Q: What does ML-r2SCAN+rVV10 with HSE06 band edges give for a C substitutional on Te in tetragonal Hg$_{6}$Cd$_{2}$MgTe$_{6}$Se$_{3}$ [P$\bar{4}$2m] (remark: further charges may be stable)?
A: The (0/1−) charge transition level above the VBM is 0.26 eV.

Task: estimate the ML-r2SCAN with HSE06 band edges result for a vacancy on the Ti sublattice in hexagonal TiLi$_{8}$O$_{6}$ [P6$_{3}$cm] (remark: further charges may be stable).
Answer: (0/1−) charge transition level above the VBM 2.47 eV

Task: estimate the ML-r2SCAN with HSE06 band edges result for a Cr substitutional on Zn in rhombohedral Zn$_{3}$Mg$_{2}$C$_{5}$N$_{10}$ [R$\bar{3}$] (remark: further charges may be stable).
Answer: (0/1−) charge transition level above the VBM 4.12 eV

Task: estimate the ML-HSE result for a N substitutional on O in monoclinic ZnMg$_{4}$O$_{5}$ [C2/m] (remark: further charges may be stable).
Answer: (0/1−) charge transition level above the VBM 1.91 eV